Estimates for ideal, clean interfaces

AlNbO4 (001) with an AgBr (111) overlayer / surrogate r2SCAN+rVV10 / work of separation per unit area 0.34 J/m2